Learned estimates of DFT results for materials that may not exist (not simulated directly).

MgHgCd2S4 (I-42m) / ML-r²SCAN+rVV10 / average LTC at 300 K excluding isotope scattering, from r2SCAN Boltzmann transport calculations 2.08 W/m-K
melt-quenched amorphous Co15Ge85 / ML-r²SCAN+rVV10 (remark: a learned potential made the glass) / Young's modulus 78 GPa
KBa3PbBi (Pmc21), (130) surface / ML-r²SCAN+rVV10 / surface energy γ 0.50 J m-2
amorphous Sb46Al45La9 oxynitride with 10% N / ML-HSE (remark: a learned potential made the glass) / predicted Eg including tail states 3.55 eV
SnSe2 monolayer/Rh(111) / ML-r²SCAN+rVV10 / unrelaxed work of adhesion 3.25 J m-2
LaRh2GaSi (P4/nmm) / ML-r²SCAN / plasma frequency 3.99 eV
orthorhombic KNbO3(010)/cubic GaAs(100) junction, lattice match 2 / ML-r²SCAN+rVV10 with HSE06 band edges / valence band lineup (KNbO3 measured from GaAs) -3.49 eV
VSb2 deposited on β-Ga2O3(100) / ML-r²SCAN with HSE06 band edges (remark: this method failed a lab check) / Schottky barrier height for electrons 0.96 eV
copper ferrite (Imma), T/K = 300 / ML-r²SCAN+U / lattice thermal conductivity without isotope scattering 17.1 W/m-K
Bi2CuAlS5 (Pnma) / ML-r²SCAN+rVV10 / predicted Eg 0.97 eV
orthorhombic SrNbO3(010) contact on stannite Ag2ZnSnS4(103) / ML-r²SCAN+rVV10 with HSE06 band edges (remark: this method failed a lab check) / Schottky barrier height for electrons 0.18 eV
CuSb2S3 (P6322) / ML-r²SCAN / E_form -0.19 eV atom⁻¹
Mg2Ge5N8 (Cc) / ML-r²SCAN / average LTC at 300 K excluding isotope scattering, from r2SCAN Boltzmann transport calculations 16.6 W/m-K
melt-quenched amorphous B27Se73 / ML-r²SCAN+D3 (remark: a learned potential made the glass) / predicted band gap Eg excluding band-tail states 1.90 eV
Ca2BeH2F4 (I-42m), F/Be site exchange, charge: 0 / ML-r²SCAN / ΔE for site exchange of a nearby atom pair 3.73 eV
amorphous SiO2/HfO2 interface modified by an oxide layer of 75 at.% Sn and 25 at.% Ba on a cation basis / ML-r²SCAN (remark: a learned potential made the glass; this method failed a lab check; the HfO2 is largely crystalline) / threshold voltage shift -0.442 V
Ir(001) on BaO-terminated BaSnO3(001) / ML-r²SCAN+rVV10 with HSE06 band edges / Schottky barrier height for electrons -0.04 eV
melt-quenched amorphous 63.1Ta2O5–17.1Al2O3–19.8BaO (mol%) / ML-r²SCAN with HSE06's shift (remark: a learned potential made the glass; this method failed a lab check) / predicted Tauc-plot optical bandgap 4.81 eV
NiCoO3 (P-1) / ML-r²SCAN+U / electron band mass 4.7 m0
CaLa2C2N4 (Immm), (110) surface / ML-r²SCAN+rVV10 / valence band maximum below the vacuum level 3.67 eV
In0.8125Ga0.1875As0.75P0.25/InGaAs (In content 56.25%) heterojunction, coherently strained to (001)-oriented GaSb / ML-HSE06 + spin-orbit coupling (remark: this method failed a lab check) / conduction band lineup (In0.5625Ga0.4375As measured from In0.8125Ga0.1875As0.75P0.25) -0.05 eV
TaPt3 deposited on Ga2AsP(110) / ML-r²SCAN / areal energy density of the interface 0.94 J m-2
La3Cu3Bi4 (I-43d), Mg_{Cu} / ML-DD-RSH-CAM (remark: further charges may be stable) / (+/0) thermodynamic transition level above the valence band edge 0.46 eV
bcc niobium, Y as a dilute alloying solute / ML-r²SCAN / dissolution energy from the elemental solute 1.49 eV
CrPaP2N6 (C2) / ML-r²SCAN / effective mass of a hole (m*h) 7.5 m0
Ta2C deposited on GaAs(001) / ML-r²SCAN / areal energy density of the interface 1.24 J m-2
V(110) on LiCl(001) / ML-r²SCAN+rVV10 with HSE06 band edges / Schottky barrier height for electrons 2.76 eV
Ba0.5Sr0.5HfO3/PbZrO3 heterojunction, coherently strained to (001)-oriented KNbO3 / an ML model of a dielectric-dependent hybrid + spin-orbit coupling (remark: this method failed a lab check) / valence band lineup (Ba0.5Sr0.5HfO3 measured from PbZrO3) -1.15 eV
Cu2TiCr (Fm-3m) / ML-r²SCAN / shear modulus G 51 GPa
titanium dioxide (P42/mnm), substitutional vanadium on the titanium site / ML-r²SCAN with HSE06 band edges (remark: further charges may be stable) / (+/0) thermodynamic transition level above the valence band edge 1.79 eV
LaTa2Pd (P4mm) / ML-r²SCAN / predicted Eg 0.00 eV
bismuth phosphate (P31m), (10-10) face / ML-r²SCAN / valence band maximum below the vacuum level 6.94 eV